formula  symmetry  functional  mean electron effective mass [electron masses]
La3ErTe6  Pnnm  ML-r²SCAN+rVV10  0.5
CrMnNaO4  Imma  ML-r²SCAN+U  1.7